Estimates for ideal, clean interfaces

Pm-3m LaZn(111)/P6/mmm CoSn(20-21); ML-predicted r2SCAN+rVV10; ideal work of separation: 2.46 J/m²
I4/mcm Mo2B(101) on P4/nmm CaHCl(001); ML-predicted r2SCAN+rVV10 (remark: this method failed a lab check: work of separation); ideal work of separation: 0.77 J/m²
Fm-3m Co2MnAl(111) on I4/mmm Pt2Si(112); ML-predicted r2SCAN+rVV10; ideal work of separation: 3.9 J/m²
Cmcm chromium monoboride (111)/I-42d magnesium germanium phosphide (110); ML-predicted r2SCAN+rVV10 (remark: this method failed a lab check: work of separation); ideal work of separation: 2.06 J/m²
P21/c strontium metaniobate (010)/Pnma lanthanum ferrite (100); ML-predicted r2SCAN+rVV10; ideal work of separation: 1.8 J/m²
Cc Ga2Se3(010) on R-3 Ba2BiSbO6(10-14); ML-predicted r2SCAN+rVV10; ideal work of separation: 0.63 J/m²
P-3m1 magnesium chloride (0001)/R-3m Ba3Nb2O8(0001); ML-predicted r2SCAN+rVV10; ideal work of separation: 0.24 J/m²
C2/c Cu6Sn5(100)/Fm-3m actinium(111); ML-predicted r2SCAN+rVV10; ideal work of separation: 2.06 J/m²
C2/m Ni3Sn4(100)/Pnma barium hydride (100); ML-predicted r2SCAN+rVV10 (remark: this method failed a lab check: work of separation); ideal work of separation: 1.76 J/m²
I-42d AgGaTe2(110) on Pnma SnSe(100); ML-predicted r2SCAN+rVV10; ideal work of separation: 0.29 J/m²
Fm-3m Au(111) on P212121 Ag2SiO3(011); ML-predicted r2SCAN+rVV10 (remark: this method failed a lab check: work of separation); ideal work of separation: 1.44 J/m²
lanthanum(001)/rock salt-type tantalum nitride (001) interface; ML-predicted r2SCAN+rVV10 (remark: this method has passed no lab check, and failed one on pairs that react); ideal work of separation: 1.99 J/m²